Estimates from a network trained on simulations for materials that may not exist (not simulated directly):

formula, symmetry, functional, remark, highest zone-center phonon frequency [cm⁻¹]
orthorhombic Zn2GeO4, "Imma, #74", ML-r²SCANh, without LO-TO splitting, 726
monoclinic yttrium tungsten nitride YWN3, "P2_1, #4", ML-r2SCAN meta-GGA, without LO-TO splitting, 1003
manganotapiolite (MnTa2O6), -, ML-r²SCAN+U, without LO-TO splitting, 877
orthorhombic NiMnO2(OH), "Cmc2_1, #36", ML-r²SCAN+U, without LO-TO splitting, 3009
orthorhombic Y16BiB6Mo9O48, "P2_12_12_1, #19", ML-r²SCAN+U, without LO-TO splitting, 1203
orthorhombic barium indium arsenide Ba3In2As4, "Pnma, #62", ML-HSEsol, without LO-TO splitting, 216
tetragonal barium gadolinium manganese selenide BaGd2MnSe5, "I4/mcm, #140", ML-r²SCAN+rVV10, without LO-TO splitting, 280
tetragonal ordered Zr0.5Hf0.5O2, "I4_1/amd, #141", ML-r²SCANh, without LO-TO splitting, 753
monoclinic SnSb2F8, "C2/m, #12", ML-r²SCAN+rVV10, without LO-TO splitting, 518
tetragonal intermetallic HfCo2Au, "P4/mmm, #123", ML-r2SCAN meta-GGA, without LO-TO splitting, 231
tetragonal strontium rhodium tantalum oxide Sr2RhTaO6, "I4/m, #87", ML-r2SCAN meta-GGA, without LO-TO splitting, 833
triclinic C17H17N3, "P-1, #2", ML-r2SCAN meta-GGA, without LO-TO splitting, 3175
orthorhombic intermetallic Nb2Fe3, "Cmcm, #63", ML-r2SCAN meta-GGA, without LO-TO splitting, 294
tetragonal Ca5Mg4(AsO4)6, "I4_122, #98", ML-r2SCAN meta-GGA, without LO-TO splitting, 889
Te5Pt2, C2/m, ML-r2SCAN meta-GGA, without LO-TO splitting, 171
monoclinic YAs2AuF12, "Pc, #7", ML-r2SCAN meta-GGA, without LO-TO splitting, 734
monoclinic magnesium tungsten oxide MgWO4, "C2/m, #12", ML-r2SCAN meta-GGA, without LO-TO splitting, 1028
cubic ordered Sr0.5Ca0.5Au3, "Pm-3, #200", ML-r2SCAN meta-GGA, without LO-TO splitting, 179
orthorhombic strontium silicide SrSi, "Cmcm, #63", ML-r2SCAN meta-GGA, without LO-TO splitting, 349
SnSe, Fm-3m, ML-r2SCAN meta-GGA, without LO-TO splitting, 106
orthorhombic Li2Ni3Ir2AuIn3, "Imm2, #44", ML-HSEsol, without LO-TO splitting, 375
rhombohedral NdZnAsO, "R-3m, #166", ML-r2SCAN meta-GGA, without LO-TO splitting, 424
orthorhombic Cs3K6Nb2Rh3F24, "P2_12_12_1, #19", ML-r2SCAN meta-GGA, without LO-TO splitting, 629
monoclinic K2Hf2CdSnSe7, "P2_1/c, #14", ML-r²SCANh, without LO-TO splitting, 224
cubic Tl2TeCl6, "Fm-3m, #225", ML-r²SCAN+rVV10, without LO-TO splitting, 288
orthorhombic ordered PbZr0.6Ti0.4O3, "Cmm2, #35", ML-r²SCANh, without LO-TO splitting, 800
orthorhombic Ni3SiSe2F6, "Cmmm, #65", ML-r²SCAN+U, without LO-TO splitting, 754
tetragonal tantalum niobium oxide Ta2Nb6O, "I4/mmm, #139", ML-r2SCAN meta-GGA, without LO-TO splitting, 404
monoclinic copper tungsten oxide Cu3WO5, "C2/m, #12", ML-r²SCAN+U, without LO-TO splitting, 879
FeP3O9, P-1, ML-r²SCAN+U, without LO-TO splitting, 1315
ZnHfNi2Bi2, P212121, ML-r2SCAN meta-GGA, without LO-TO splitting, 221
MgCrO4, Pnc2, ML-r2SCAN meta-GGA, without LO-TO splitting, 955